The numbers that follow are not calculations or measurements: all are machine-learned estimates of what the specified method would give. Some random noise has been added.

For an interstitial Li atom trapped by a vacancy whose nearest neighbours include two Bi in germanium (remark: all defects neutral), the stepwise interstitial binding energy expected from ML-estimated HSE06 is 1.13 eV.
We consider the Pt_i defect held at the Se3V complex in Si (Fd-3m), for which the ML-estimated HSE06 interstitial trapping energy (energy before capture minus energy after, neutral charge states throughout) is 1.95 eV.
For the As-on-Ge substitution adjacent to a single Ag interstitial in Ge, the complex binding energy (sum of the two neutral formation energies minus that of the neutral pair) at the ML-estimated HSE06 level of theory is 0.5 eV.
In the case of Mo on a host lattice site adjacent to an interstitial Co atom in silicon, the neutral-pair binding energy from ML-estimated HSE06 is 1.8 eV.
In the case of Pt on the Si sublattice in the first coordination shell of the Re-on-Si substitution in silicon (remark: all defects neutral), the binding energy from ML-estimated HSE06 is 0.45 eV.
Density functional theory with ML-estimated HSE06 puts the trapping energy (energy released when the neutral cluster binds one more neutral interstitial) for a single Zr interstitial attached to the Sb2V complex in Ge (Fd-3m) at about 2.81 eV.
If you need the neutral-pair binding energy (positive when the pair is more stable than its separate neutral parts) for a pair of adjacent defects in silicon comprising Cl occupying one Si site and a substitutional Ca atom, ML-estimated HSE06 gives about 3.6 eV.
For a monovacancy with two Se and one Mg substituted in its first shell in silicon, ML-estimated HSE06 gives the vacancy-dopant cluster binding energy (amount by which the neutral cluster lies below all its isolated neutral parts) as about 7.5 eV.
For a system consisting of Sc occupying one Si site and Re at a site normally held by Si side by side in SiGe, the ML-estimated HSE06 pair dissociation energy (energy needed to split the neutral pair into isolated neutral defects) is about 0.6 eV.
For a monovacancy with one Be substituted in its first shell in Ge (Fd-3m) with an extra Zr atom between lattice sites attached, the incremental binding energy (separate cluster and interstitial minus the combined complex, all neutral) expected from ML-estimated HSE06 is 3.65 eV.
The ML-estimated HSE06 number for the total complex binding energy (summed formation energies of the neutral constituents minus that of the neutral cluster) of the vacancy-centred Sn2V cluster in Si is 1.97 eV.
The predicted binding energy of the added interstitial for the Cu_i defect trapped by the vacancy-dopant cluster Ge3V in Si (remark: all defects neutral), using ML-estimated HSE06, is 3.6 eV.
The value we adopt for the ML-estimated HSE06 binding energy (cost of moving the two defects far apart, all species neutral) of substitutional Nb on the Si site directly beside Zn substituting for Si in SiGe (F-43m) is 1.3 eV.
